| formula | space group | system | theory | result |
|---|---|---|---|---|
| ZnScAlSe4 | P-43m | neutral Se vacancy | ML-r2SCAN meta-GGA | vacancy-induced Δμ_tot 0.001 μ_B |
| Yb5Gd3ScAl8Au3 | P63/mmc | - | ML-r2SCAN meta-GGA | density of states at the Fermi energy 0.81 per eV per atom |